Surrogate-model predictions

Crystal  Functional  Remark  Work of separation [J/m²]
P-6m2 LiPd(0001) on P-3m1 Ge2As2Te5(0001)  surrogate r2SCAN+rVV10  this method failed a lab check: work of separation  2.15